ML estimates for known or invented materials (not calculations).

- non-crystalline CaAlSiOxNy (Ca:Al:Si = 35:34:31, O:N = 68:32): ML-r²SCAN with HSE06's shift (remark: a learned potential made the glass; this method failed a lab check) estimated Tauc gap 4.84 eV
- orthorhombic TlVTeO6 (#46): ML-r²SCAN+U estimated band gap 2.34 eV
- orthorhombic PtBi3 (#44), (010)-oriented surface: ML-r²SCAN+D4 work function 4.03 eV
- triclinic C15H14O2 (#2): ML-r²SCAN+U hole mass 8.9 m_e
- CsBa7Sb12O38 (R3): ML-r²SCAN shear modulus 52 GPa
- Ba5Pd4Cu4 (Immm): ML-r²SCAN+rVV10 energy of formation -0.29 eV/atom
- cubic Mg5Be35Se16S24 (#216), magnesium diffusing interstitially, ion charge: 2, path: the easiest: ML-HSE06 on a learned potential's paths migration barrier 0.89 eV
- orthorhombic Nd3TaO7 (#62), at 300 K: ML-r²SCAN isotopically pure lattice thermal conductivity 2.46 W/(m K)